# Values estimated by a neural network for materials that may not exist (not first-principles results)

We ran ML-HSE06 on Nb₇GaMoPb₃O₂₅ (space group P-1, #2) and found that its ε_∞ is 4.96.
When LaZnAsO (space group Pc) is calculated with ML-HSE06, the ε_∞ is 8.4.
When NH₄Li₂Be₂F₇ (space group Pnma, #62) is calculated with ML-r2SCAN and HSE06, the ε_∞ is 1.86.
We ran ML-HSE06 on BaSrAuP (space group F-43m, #216) and found that its ε_∞ is 15.2.
When YCuSe₂ (space group P3m1, #156) is calculated with ML-r2SCAN, the electronic part of the relative permittivity at the r²SCAN level is 8.6.
We ran ML-r2SCAN on ZnIn₂SnN₄ (space group I-4, #82) and found that its ε_∞ is 9.0.
We ran ML-r2SCAN on AlGa4B3P8 (space group C2/c) and found that its electronic part of the relative permittivity at the r²SCAN level is 10.0.
When ordered Cd₀.₅Zn₀.₅Se (space group Pmn2₁, #31) is calculated with ML-r2SCAN, the electronic part of the relative permittivity at the r²SCAN level is 6.48.
When CaZr₃O₇ (space group P2₁/m, #11) is calculated with ML-r2SCAN, the electronic part of the relative permittivity at the r²SCAN level is 4.20.
We ran ML-r2SCAN on Al2GaAg3Se3S3 (space group I212121) and found that its ε_∞ is 6.11.
We ran ML-r2SCAN on Pb₁₆Ti₁₅RuO₄₈ (space group I4mm, #107) and found that its electronic part of the relative permittivity at the r²SCAN level is 6.49.
We ran ML-HSE06 on Zn₃WO₆ (space group Pc, #7) and found that its ε_∞ is 4.47.
When MoO2Cl2 (space group Pmm2) is calculated with ML-r2SCAN, the electronic part of the relative permittivity at the r²SCAN level is 3.73.
We ran ML-HSE06, on the structure from r2SCAN on ordered Sr₀.₆Ca₀.₄O (space group P2₁/m, #11) and found that its ε_∞ (HSE06) is 3.35.
When CaAl₂SiO₆ (space group Cc, #9) is calculated with ML-r2SCAN, the ε_∞ is 2.98.
When CuPtO₂ (space group P6₃/m, #176) is calculated with ML-HSE06, the ε_∞ is 6.71.
We ran ML-HSE06, on the structure from r2SCAN on ScAlTeO6 (space group Cmc21) and found that its ε_∞ (HSE06) is 3.66.
We ran ML-HSE06 on Mg2MoO4(TeO3) (space group P21) and found that its ε_∞ is 3.22.
When Tl₆SI₄ (space group P4/mnc, #128) is calculated with ML-HSE06, the ε_∞ is 6.68.
When CuSi₂₃O₄₈ (space group C2, #5) is calculated with ML-r2SCAN, the ε_∞ is 2.66.
We ran ML-HSE06 on Ca3ZnON2 (space group P4/mmm) and found that its ε_∞ is 4.69.
When Li₂Ti₃Co₂AuIn₃ (space group I-4m2, #119) is calculated with ML-HSEsol, the ε_∞ is 22.2.
When GaO₂ (space group P-1, #2) is calculated with ML-HSE06, the ε_∞ is 3.26.
When MgGa₂GeN₄ (space group I-42m, #121) is calculated with ML-r2SCAN, the electronic part of the relative permittivity at the r²SCAN level is 5.13.